Machine-learning estimates, not calculations

## PrPt₂ (110) [Fd-3m]/PtGe (101) [Pnma]
ML-r2SCAN+rVV10 results
ideal work of separation (W_sep): 2.92 J m⁻²

## Tl (0001)/SrSnO₃ (001)
ML-r2SCAN+rVV10 results
remark: this method failed a lab check: a work of adhesion's change between two substrates
separation work: 0.89 J m⁻²

## Ti (0001) [P6₃/mmc]/LuRh₂ (100) [Fd-3m]
ML-r2SCAN+rVV10 results
ideal work of separation (W_sep): 4.68 J m⁻²

## Ca₂Ta₂O₇ (100) [Fd-3m]/C (110) [Fd-3m]
ML-r2SCAN+rVV10 results
ideal work of separation (W_sep): 1.27 J m⁻²

## P4mm BaTiO3(100) on Pm-3m Na3OCl(100)
ML-r2SCAN+rVV10 results
ideal work of separation (W_sep): 2 J m⁻²

## Ag₂BaGeS₄ (001) [I-42m]/SrTe (100) [Fm-3m]
ML-r2SCAN+rVV10 results
ideal work of separation (W_sep): 0.66 J m⁻²

## LaRhO₃ (100) [Pnma]/CaTiO₃ (100) [Pnma]
ML-r2SCAN+rVV10 results
ideal work of separation (W_sep): 3.11 J m⁻²

## Pa-3 PdSb2(110) on Im-3m W(100)
ML-r2SCAN+rVV10 results
ideal work of separation (W_sep): 3.86 J m⁻²

## PtCoO₂ (0001) [R-3m]/NiSi (111) [Pnma]
ML-r2SCAN+rVV10 results
ideal work of separation (W_sep): 5.78 J m⁻²

## BaSnO₃ (100) [Pm-3m]/PbF₄ (001) [I4/mmm]
ML-r2SCAN+rVV10 results
ideal work of separation (W_sep): 0.99 J m⁻²

## Im-3m Li(100) on Pm-3m YbPd(110)
ML-r2SCAN+rVV10 results
ideal work of separation (W_sep): 1.33 J m⁻²

## I-42d AgAlSe2(101) on Fm-3m CaSe(100)
ML-r2SCAN+rVV10 results
ideal work of separation (W_sep): 0.46 J m⁻²